Estimated by a model fitted to DFT

surrogate r²SCAN+rVV10 gives a film of P6/mmm LaGa₂(101̄2) on P6/mmm NdGa₂(101̄2) a work of separation of 3 J/m².

surrogate r²SCAN+rVV10 predicts that a film of P6/mmm ThIr₅(112̄1) on P6̄m2 ZrTe(101̄1) has a work of separation of 3.6 J/m².

surrogate r²SCAN+rVV10 gives I-42d CuGaS2(110) on Fm-3m HfO2(111) a work of separation of 0.7 J/m².

surrogate r²SCAN+rVV10 gives a film of Fm3̄m Co₂MnAl(110) on Pnma MoO₃(100) (remark: this method failed a lab check: work of separation) a work of separation of 1.9 J/m².

surrogate r²SCAN+rVV10 gives the CuPd(110)/ScN(001) interface (remark: this method failed its lab check) a work of separation of 1.8 J/m².

surrogate r²SCAN+rVV10 predicts that Pm-3m MgPd(111) on Pm-3m PrB6(111) has a work of separation of 2 J/m².

surrogate r²SCAN+rVV10 predicts that a film of R3̄m Bi₄Se₃(0001) on P6₃/mmc Sr(0001) has a work of separation of 2 J/m².

surrogate r²SCAN+rVV10 predicts that a film of I4/mmm In(101) on I4/mmm Ba₂ZrS₄(110) (remark: this method failed a lab check: work of separation) has a work of separation of 0.5 J/m².

surrogate r²SCAN+rVV10 predicts that the Ag(111)/brookite-structured TiO₂(110) interface (remark: this method failed a lab check: a work of adhesion's change between two substrates) has a work of separation of 0.7 J/m².

surrogate r²SCAN+rVV10 predicts that a film of Cmc2₁ WP₂(010) on Fm3̄m TiC(100) has a work of separation of 1.8 J/m².

surrogate r²SCAN+rVV10 gives P4/mmm PdHg(101) on Cmcm CaAg(001) a work of separation of 2 J/m².

surrogate r²SCAN+rVV10 predicts that a film of Fd3̄m LaMg₂(110) on F4̄3m ZnTe(110) (remark: this method failed a lab check: work of separation) has a work of separation of 1.5 J/m².

surrogate r²SCAN+rVV10 predicts that a film of Pm3̄m TmAu(111) on P6₃/mmc AlTi₄N₃(0001) has a work of separation of 3.2 J/m².

surrogate r²SCAN+rVV10 predicts that the Mg(0001)/Sc-terminated ScB₂(0001) interface (remark: this method has passed no lab check, and failed one on pairs that react) has a work of separation of 1.9 J/m².

surrogate r²SCAN+rVV10 gives a film of P6₃/mmc Er(0001) on I4₁/amd YVO₄(100) (remark: this method failed a lab check: work of separation) a work of separation of 2.4 J/m².

surrogate r²SCAN+rVV10 predicts that P212121 BaSiO3(001) on Pbcn AlTaO4(001) has a work of separation of 1.3 J/m².

surrogate r²SCAN+rVV10 gives a film of I4/mmm ZrAl₃(001) on C2/m Gd₃BiO₃(100) (remark: this method failed a lab check: work of separation) a work of separation of 1.5 J/m².

surrogate r²SCAN+rVV10 predicts that the Ta(110)/TaN-terminated tungsten carbide-structured TaN(101̄1) interface (remark: this method has passed no lab check, and failed one on pairs that react) has a work of separation of 5 J/m².

surrogate r²SCAN+rVV10 gives a film of Fm3̄m Rh(111) on R3̄c Al₂O₃(011̄2) (remark: this method failed a lab check: work of separation) a work of separation of 1.7 J/m².

surrogate r²SCAN+rVV10 gives a film of Pnma IrSi(101) on P6₃/mcm Hf₅Ge₃(101̄0) a work of separation of 4.3 J/m².

surrogate r²SCAN+rVV10 predicts that a film of P2₁/m Nb₂Se₃(101̄) on P4₁2₁2 SiO₂(100) (remark: this method failed a lab check: work of separation) has a work of separation of 1.1 J/m².

surrogate r²SCAN+rVV10 gives I41/amd Mo2N(100) on Fm-3m Au(100) a work of separation of 3.1 J/m².

surrogate r²SCAN+rVV10 predicts that a film of C2/m TaAs₂(101̄) on Fm3̄m Ag(110) has a work of separation of 1.4 J/m².

surrogate r²SCAN+rVV10 predicts that Pm-3m Ti3AlN(110) on P6/mmm YbSi2(11-21) has a work of separation of 3.8 J/m².

surrogate r²SCAN+rVV10 gives the CuPd(110)/Si-terminated CoSi(111) interface (remark: this method has passed no lab check, and failed one on pairs that react) a work of separation of 3.5 J/m².

surrogate r²SCAN+rVV10 gives Im-3m Na(100) on P63/mmc TaS2(0001) a work of separation of 1.5 J/m².

surrogate r²SCAN+rVV10 predicts that a film of Pna2₁ ZnGeN₂(100) on I4₁/amd GdVO₄(110) has a work of separation of 1 J/m².

surrogate r²SCAN+rVV10 predicts that Rh(001) on W2C(111) (ζ-Fe2N structure) (remark: this method has passed no lab check, and failed one on pairs that react) has a work of separation of 4.9 J/m².

surrogate r²SCAN+rVV10 predicts that Fm-3m Xe(110) on R-3 Ba2BiSbO6(11-20) has a work of separation of 0.2 J/m².

surrogate r²SCAN+rVV10 gives a film of R3̄m PtCoO₂(0001) on P2₁/c MoO₂(101̄) a work of separation of 3.6 J/m².

surrogate r²SCAN+rVV10 predicts that a film of Fm3̄m Au(111) on P3̄m1 Nd₂O₂S(0001) (remark: this method failed a lab check: work of separation) has a work of separation of 0.9 J/m².

surrogate r²SCAN+rVV10 predicts that a film of Pm3̄m Ni₃Si(100) on P2/c ScTaO₄(010) (remark: this method failed a lab check: work of separation) has a work of separation of 1.6 J/m².